Mo3SnO8 in P2, monoclinic by ML-DFT-r2SCAN → vibrational Helmholtz energy A_vib at 100 K 70.7 meV per atom